Machine-learning estimates, not calculations

{"formula": "β-Si3N4", "case": "complex of the Se_N substitutional defect and substitutional Cd on the Si site at nearest-neighbour separation", "xc": "ML-HSE06", "binding energy (positive if they attract) (Cd_Si(-2) + Se_N(+1) → Cd_Si–Se_N(-1)) [eV]": 1.71}
{"formula": "ZrO2", "case": "interstitial Fe atoms in charge state +2, monoclinic", "xc": "ML-estimated HSE06", "hopping barrier for long-range diffusion [eV]": 3.18}
{"formula": "bulk hexagonal BN", "case": "Hf_B-H_i pair", "xc": "ML-predicted HSE06", "remark": "shallow levels aren't counted", "position of the +2/0 level above the VBM [eV]": 1.68}
{"formula": "monoclinic HfO2", "case": "C_Hf-Ni_i pair", "xc": "ML-predicted HSE06", "binding energy (attraction positive) for C_Hf(0) + Ni_i(0) → C_Hf–Ni_i(0) [eV]": 2.2}
{"formula": "4H-SiC", "sg": "P63mc", "case": "extra Cr atom between lattice sites adjacent to the P-on-Si substitution", "xc": "ML-HSE06", "neutral binding energy [eV]": 1.08}
{"formula": "tetragonal SrTiO3", "case": "Mg on the Sr site paired with Se at an O site", "xc": "surrogate HSE06", "binding energy (positive if they attract) (Fermi level at the host's own trapped hole's level) [eV]": 0.91}
{"formula": "corundum (Al2O3)", "case": "N_i interstitial beside Fe substituting for Al", "xc": "ML-estimated HSE06", "remark": "shallow levels aren't counted", "ε(0/-1) above the valence band maximum [eV]": 3.63}
{"formula": "α-quartz GeO2", "sg": "P3121", "case": "nearest-neighbor pair of interstitial Ni and a Mg atom occupying a Ge site", "xc": "ML-predicted HSE06", "binding energy (attraction positive) for Mg_Ge(0) + Ni_i(+1) → Mg_Ge–Ni_i(+1) [eV]": 2.72}
{"formula": "bulk 2H-WSe2", "case": "Pd interstitial, q = 0", "xc": "ML-predicted HSE06", "migration barrier [eV]": 1.02}
{"formula": "Si", "sg": "Fd-3m", "case": "Fe migration by the interstitial mechanism, diamond-cubic, charge +3", "xc": "surrogate HSE06", "energy barrier for diffusion (excluding formation) [eV]": 0.91}
{"formula": "zircon, ZrSiO4", "case": "Ca occupying one Zr site and one Na atom in place of a host Zr atom on neighbouring sites", "xc": "surrogate HSE06", "defect-pair binding energy for Ca_Zr(0) + Na_Zr(0) → Ca_Zr–Na_Zr(0) [eV]": 0.92}
{"formula": "HfZrO4", "sg": "Pc", "case": "Si_Zr-C_i pair, an ordered alloy", "xc": "estimated HSE06", "binding energy (positive if they attract) (Si_Zr(0) + C_i(0) → Si_Zr–C_i(0)) [eV]": 1.79}